amorphous In2O3-SnO2-Al2O3 (molar ratio 32.1:57.1:10.7) was studied in ML-r²SCAN+rVV10 (remark: a learned potential made the glass), where its formation energy equals -2.0 eV/atom.
TiSn6GeO16 [Immm] was studied in ML-HSE06, where its static dielectric constant equals 15.
Mg4Zn16Ag9P8Au3 [C2] was studied in ML-r2SCAN, where its plasma frequency equals 2.5 eV.
Sr3TeS2 [Immm] was studied in ML-r²SCAN+rVV10, where its hole mass equals 0.7 m_e.
Mg2Be6Al6Hg2O19 [P1] was studied in ML-r²SCAN+U and HSE06, where its static dielectric constant equals 9.
Within ML-r²SCAN+rVV10, the (100) surface of Rb2CuI2Cl2 [Cmce] (from the bulk band edges) is found to have an ionization potential of 5.4 eV.
Ho3La [P6_3/mmc] was studied in ML-PBEsol, where its bulk modulus equals 37 GPa.
Nb4GeC2P [P-6m2] was studied in ML-r²SCAN, quasi-harmonic to first order, where its mean linear thermal expansion at 300 K by r2SCAN equals 7 10⁻⁶/K.
Within ML-r2SCAN, an amorphous SiO2/HfO2 gate stack with 50% Li–50% Sc oxide dipole layer (remark: a learned potential made the glass; this method failed a lab check; the HfO2 is largely crystalline) is found to have a threshold shift of -0.59 V.
Within ML-r²SCAN+rVV10 with HSE06 band edges, the Re(0001)/monolayer PtSe2 contact (remark: this method failed a lab check) is found to have an electron barrier of 1.0 eV.
Sm10ZrScSb3Te5 [P-4m2] was studied in ML-r2SCAN (remark: 4f levels left out), where its estimated band gap equals 0.0 eV.
Within ML-r2SCAN, Zr2VAl3 [P6_3/mmc] is found to have an estimated band gap of 0.0 eV.